Machine-learning estimates, not calculations

Calculations on Co interstitial carrying total charge +2 in Al2O3 [R-3c] (corundum) with ML-predicted r2SCAN yield a migration enthalpy of 3.17 eV.